Machine-learning estimates, not calculations

## wurtzite GaN (space group P63mc), Nb on Ga's site next to Y on Ga's site
ML-HSE06 results
energy lowering upon pairing, Nb_Ga(+2) + Y_Ga(0) → Nb_Ga–Y_Ga(+2): 0.23 eV